Estimates from a network trained on simulations:

- monoclinic As$_2$S$_{15}$ (space group C2/c, monoclinic), phosphorus-on-sulfur substitution: an ML model of the study of a defect (r2SCAN+rVV10, against HSE06's band edges) (remark: further charges may be stable) defect formation energy at mid-gap under the most favorable growth conditions 1.8 eV
- tetragonal CsNa$_3$Y$_2$U$_2$S$_8$ (space group P$\bar{4}$m2, tetragonal): ML-hybrid DFT (HSE06) estimated bandgap 0.5 eV
- monoclinic cesium silver yttrium chloride CsAgYCl$_5$ (space group C2/c, monoclinic): ML-hybrid DFT (HSE06) estimated bandgap 4.9 eV
- Y4Hf2MgZnO12 (space group Pca21), (010) surface: ML-r2SCAN+U surface energy γ 1.3 J/m^2
- cubic intermetallic Cr$_5$Pt$_8$ (space group I$\bar{4}$3m, cubic): ML-DFT (r2SCAN) formation enthalpy -0.3 eV atom⁻¹
- tetragonal Zr$_9$GaGe$_4$C$_3$ (space group P$\bar{4}$m2, tetragonal): ML-DFT (r2SCAN) plasma frequency 2.7 eV
- hexagonal mercury indium oxide Hg$_3$In$_2$O$_6$ (space group P6$_3$/mcm, hexagonal): ML-hybrid DFT (HSE06) optical dielectric constant 4.4
- monoclinic intermetallic Ta$_6$Ti (space group C2/m, monoclinic): ML-DFT (r2SCAN) bulk modulus K 183 GPa
- orthorhombic intermetallic HfYPdCu (space group Pmmm, orthorhombic): ML-DFT (r2SCAN) modulus of rigidity 37 GPa
- non-crystalline Ge–S (12 at.% Ge and 88 at.% S): ML-r2SCAN+rVV10 (remark: a learned potential made the glass) formation energy per atom 0.0 eV atom⁻¹
- Sr$_3$Bi/a-ZrO$_2$ stack: ML-DFT (r2SCAN) (remark: a learned potential made the glass) W$_{sep}$ (unrelaxed) 2.8 J/m^2
- Bi(0001) on BaWO4(001) (scheelite structure): ML-r2SCAN+rVV10 with HSE06 band edges n-type barrier height 2.4 eV
- triclinic yttrium indium gallium nitride YIn$_{24}$Ga$_7$N$_{32}$ (011) (space group P1, triclinic): ML-DFT (r2SCAN) surface energy γ 1.5 J/m^2
- Cd3P2 (space group P42/nmc), Te on P's site: ML-r2SCAN+rVV10 with HSE06 band edges (remark: further charges may be stable) transition level ε(+1/0) measured from the VBM 0.8 eV
- barium stannate/calcium hafnate heterojunction, strained to Ba$_{0.5}$Ca$_{0.5}$HfO$_3$ (001): an ML model of a dielectric-dependent hybrid+SOC (remark: this method failed a lab check) conduction band lineup (CaHfO$_3$ measured from BaSnO$_3$) 3.5 eV
- tetragonal titanium platinum oxide Ti$_3$PtO$_8$ (space group P$\bar{4}$m2, tetragonal): ML-DFT (r2SCAN) CBM effective mass 0.9 mₑ
- monoclinic intermetallic Fe$_3$Ni$_2$Rh$_2$ (20$\bar{1}$) (space group C2/m, monoclinic): ML-DFT (r2SCAN) work function Φ 4.3 eV
- Sr3(AsO4)2 (space group R-3m), (0001) surface, from the bulk band edges: ML-DFT (r2SCAN) ionization potential 4.9 eV
- triclinic Na$_4$Ni$_3$Ge$_3$Nb$_2$O$_{16}$ (space group P1, triclinic): ML-r2SCAN+U bulk modulus K 102 GPa
- tetragonal CsMgTeBr (space group P$\bar{4}$2m, tetragonal): ML-r2SCAN+rVV10 estimated bandgap 3.0 eV
- rhombohedral lanthanum niobium zinc antimonide La$_2$Nb$_4$ZnSb$_2$ (space group R3m, rhombohedral): ML-DFT (r2SCAN) average linear thermal expansivity at room temperature 9 ×10⁻⁶ K⁻¹
- P-62m TaN(10-10) on Pm-3m Ca3BiN(100): ML-r2SCAN+rVV10 (remark: this method failed a lab check) work per unit area to separate the interface into two free surfaces 2.7 J/m^2
- Fm-3m Ar(110) on P3221 SiO2(01-11): ML-r2SCAN+rVV10 (remark: this method failed a lab check) work per unit area to separate the interface into two free surfaces 0.1 J/m^2
- orthorhombic intermetallic FeBe$_2$Al$_4$ (space group Cmcm, orthorhombic): ML-DFT (r2SCAN) formation enthalpy 0.0 eV atom⁻¹
- triclinic TlSc(RuO$_4$)F (space group P1, triclinic): ML-r2SCAN+U estimated bandgap 0.4 eV
- orthorhombic nickel monosilicide (001)/tetragonal BaZrN$_2$(001) stack: ML-r2SCAN+rVV10 with HSE06 band edges (remark: this method failed a lab check) n-type barrier height 0.1 eV
- P63mc CdSe(11-20) on Pm-3m KZnF3(100): ML-r2SCAN+rVV10 with HSE06 band edges valence band lineup (CdSe measured from KZnF$_3$) 2.6 eV
- double perovskite lanthanum zinc titanate, manganese-on-zinc substitution, at the chemical potential limit most favorable to the defect: ML-r2SCAN with HSE06 band edges (remark: further charges may be stable) defect formation energy with E$_F$ halfway between the VBM and CBM -0.8 eV
- AlSb$_{0.0625}$As$_{0.9375}$/Ga$_{0.5625}$In$_{0.4375}$P heterojunction, strained to In$_{0.25}$Ga$_{0.75}$As (001): ML-HSE06+SOC (remark: this method failed a lab check) conduction band lineup (In$_{0.4375}$Ga$_{0.5625}$P measured from AlAs$_{0.9375}$Sb$_{0.0625}$) 0.0 eV
- non-crystalline SiBTiO$_x$ (Si:B:Ti = 70:18:12): ML-r2SCAN with HSE06's shift (remark: a learned potential made the glass; this method failed a lab check) estimated E$_{Tauc}$ 5.2 eV
- orthorhombic intermetallic ZrTiLa (013) (space group Imma, orthorhombic): ML-DFT (r2SCAN) work function Φ 3.2 eV
- monoclinic C$_2$H$_6$ZnO$_6$ (001) (space group P2$_1$/c, monoclinic), from the bulk band edges: ML-r2SCAN+rVV10 ionization potential 7.3 eV